| Compound | Space group | System | Theory | Remark | Result |
|---|---|---|---|---|---|
| barium zirconium selenide | Pnma | V_{Se} center | ML-HSE06 | further charges may be stable | (+/0) thermodynamic transition level above the valence band edge 1.07 eV |
| BaSn2Br6 | P21/c | - | ML-rev-vdW-DF2 | - | ΔH_f -1.25 eV/atom |
| AgBi2AsTe4 | Ibam | - | ML-r²SCAN+rVV10 | - | incompressibility 47.1 GPa |
| CsMg2(BO3)Cl2 | R32 | V_{Cl} center | ML-r²SCAN with HSE06 band edges | further charges may be stable | acceptor ionization energy (0/-) 5.75 eV |